Estimated by a model fitted to DFT

Crystal, Space group, Case, Functional, Remark, Result
monoclinic HfO2, -, Mn_i defect adjacent to a single F interstitial, ML-predicted HSE06, -, binding energy (positive if they attract) (F_i(-1) + Mn_i(+3) → F_i–Mn_i(+2)) 1.13 eV
C, Fd-3m, "vacancy-mediated Nb diffusion, diamond-cubic, on C's site, paired with a vacancy of C, charge -1", ML-predicted r2SCAN, -, migration barrier 9.16 eV
GaSb, F-43m, "C migration by the vacancy mechanism, zinc-blende, on Ga's site, paired with a vacancy of Ga, charge -2", ML-r2SCAN, -, migration energy 2.29 eV
SnO2, P42/mnm, "-6 state of Be substituting Sn and migrating via a Sn vacancy, rutile", ML-predicted r2SCAN, -, rate-limiting migration barrier 1.8 eV
beta-Ga2O3, -, B replacing a Ga atom paired with substitutional Ge on the Ga sublattice, surrogate HSE06, -, binding energy (positive if they attract) (Fermi level at the conduction band's bottom) 0.08 eV
α-quartz SiO2, -, Hf on Si's site next to Re on Si's site, surrogate HSE06, -, neutral complex dissociation energy 0.34 eV
"In0.5Ga0.5As, with In and Ga in alternate (001) planes (the real alloy is mostly random)", -, Cd on In's site next to Li on In's site, ML-predicted HSE06, shallow levels aren't counted, CBM-referenced depth of ε(-2/-3) 0.03 eV
β-Si3N4, P63/m, nearest-neighbor pair of a potassium interstitial and a Hf_Si substitution, surrogate HSE06, -, binding energy associated with Hf_Si(0) + K_i(-1) → Hf_Si–K_i(-1) 1.7 eV